Surrogate-model predictions

Task: estimate the ML-r2SCAN+rVV10 result for iridium(110) (Fm-3m) on a zinc fluoride (110) (P4_2/mnm) substrate (remark: this method failed a lab check: work of separation).
Answer: work of separation 0.91 J/m^2

Task: estimate the ML-r2SCAN+rVV10 result for ditantalum silicide (112) (I4/mcm) on a palladium monosilicide (101) (Pnma) substrate.
Answer: work of separation 3.69 J/m^2